Properties predicted by machine learning for real and hypothetical materials (not calculations):

Crystal, Symmetry, Functional, Result
Cu3InTe4, P-4m2, "ML-r2SCAN, from the Fermi surface", mean plasma frequency 3.46 eV
cubic FeNiP, "F-43m, cubic", ML-r2SCAN, plasma frequency 3.08 eV